ThMg2Ga2Pt4Au16 [R3, no. 146] by ML-DFT-r2SCAN -> estimated band gap 0.00 eV
NbIrSe4 bilayer by ML-r²SCAN+rVV10 (remark: this method failed a lab check) -> work of separation 0.352 J/m²